- orthorhombic Zn4SiN4 in Pbca, (001) face: ML-DFT-r2SCAN ionization potential 4.27 eV
- Pt in Fm-3m, dilute Mn solute: ML-DFT-r2SCAN heat of solution from its element -2.15 eV
- glassy Si0.64Y0.36O1.324N0.331: an ML model of a learned potential density 3.57 g/cm³
- orthorhombic SrMg2O3 in Immm, C(O): ML-DFT-HSE06 (remark: further charges may be stable) transition level above valence band (0/-1) 3.01 eV
- monoclinic Fe5Mn4Al6Pt3O24 in Cm: ML-DFT-r2SCAN bulk modulus 187 GPa
- Bi3Se2S2 in C2/m: ML-DFT-r2SCAN estimated band gap 0.00 eV
- cubic SrO (strontium oxide) in Fm-3m, V(Sr)^0, strontium chemical potential at its upper limit: ML-DFT-r2SCAN defect formation energy 8.42 eV
- tetragonal CaHg2Sn in P4/mmm, (221) face: ML-DFT-r2SCAN work function 3.58 eV
- orthorhombic MgIn2F4 in Pmm2: ML-DFT-r2SCAN shear modulus 13.2 GPa
- AlGaN2 (000-1) covered by FeB4: ML-r2SCAN with HSE06 band edges (remark: this method failed a lab check) electron barrier 1.07 eV
- WC on ZnSe(110): ML-DFT-r2SCAN interface energy 2.62 J/m²
- monoclinic ScPd6Ga2 in C2/m: ML-DFT-r2SCAN estimated band gap 0.00 eV